Approximate values: calculated results with some random noise added.

For migration of the Y_Ti–V_Ti pair in rutile TiO2 (5- charge state) (remark: The guest and the vacancy have formal charges of one sign, so they may repel, and be kept together only by the definition), the energy of the highest saddle point for an impurity jump at the approximate r2SCAN level of theory is 1.6 eV.
Note on the complex formed by silicon at the zirconium position and silicon at the zirconium position in m-ZrO2 (remark: some electrons of Si_Zr–Si_Zr(-2) may be the host's own): (0/2−) level relative to the valence band maximum with approximate r2SCAN is about 4.00 eV.
For the 2D heterostructure WSTe/PtSSe (remark: this method failed a lab check: barrier for holes), approximate r2SCAN+rVV10 with HSE06 band edges gives the valence band offset (PtSSe relative to WSTe) as -1.52 eV.
For Cl on O's site next to interstitial H in beta-Ga2O3 (C2/m), the binding energy E_b (Cl_O^{+} + H_i^{+} + 2 e⁻ -> (Cl_O-H_i)^{0}, isolated defects minus complex) at the approximate HSE06 level of theory is about -0.33 eV.
The table lists the approximate HSE06 + spin-orbit coupling conduction band offset (GaN relative to In0.125Al0.4375Ga0.4375N) for the In0.125Al0.4375Ga0.4375N/GaN heterojunction grown on GaN(0001) as about -0.16 eV.
Q: What is the approximate PBE0 binding energy E_b (C_Al^{2+} + Y_Al^{+} -> (C_Al-Y_Al)^{3+}, isolated defects minus complex) for the complex formed by yttrium at the aluminum position and carbon at the aluminum position in alpha-Al2O3 (R-3c) (remark: the host may rearrange around C_Al–Y_Al(+3))? A: 0.62 eV.
The E(d = 4.45 Å) − E(nearest pair) for q = +3 (lowest found) obtained with approximate r2SCAN for F on O's site next to W on Hf's site in HfZrO4 (Pc, an ordered alloy) is about 0.0 eV.
Note that the approximate HSE06 binding energy E_b (neutral pair from neutral constituents, isolated defects minus complex) for the complex formed by scandium at the magnesium position and boron at the magnesium position in periclase (MgO) is about 0.52 eV.
In this work, the segregation energy from bulk Al0.25Ga0.75As for C replacing As at the interface between Al0.25Ga0.75As and the GaAs(001) substrate (sheet concentration of 1.56×10¹⁴ atoms/cm²) at the approximate r2SCAN level is -0.02 eV.
In the approximate r2SCAN description of the complex formed by hydrogen in an interstitial position and silicon at the arsenic position in zinc-blende BAs, the binding energy E_b (Si_As^{-} + H_i^{+} -> (Si_As-H_i)^{0}, isolated defects minus complex) is about 1.8 eV.
